Approximate values from a learned model:

ML-r2SCAN run on Nd4Ag3Pd3Au4 (space group Imm2, no. 44) (remark: 4f levels left out) finished: estimated energy band gap = 0.0 eV
ML-r2SCAN run on Pd23AlSb12Sr12 (space group R3, no. 146) finished: estimated energy band gap = 0.0 eV
ML-r²SCAN+rVV10 run on C3Bi4 (space group P-43m, no. 215) finished: estimated energy band gap = 0.0 eV
ML-r2SCAN run on Mg5TiMnGa4Au (space group P31m, no. 157) finished: estimated energy band gap = 0.0 eV
ML-r2SCAN run on NbRuRhCo (space group Pmmm, no. 47) finished: estimated energy band gap = 0.0 eV
ML-r2SCAN run on Rh3Ge7 (space group Im-3m, no. 229) finished: estimated energy band gap = 0.0 eV
ML-r2SCAN run on Ba7Sc5Hg6Au3 (space group P-3, no. 147) finished: estimated energy band gap = 0.0 eV
ML-r²SCAN+rVV10 run on Mg2Ti3O8 (space group C2/m) finished: estimated energy band gap = 3.0 eV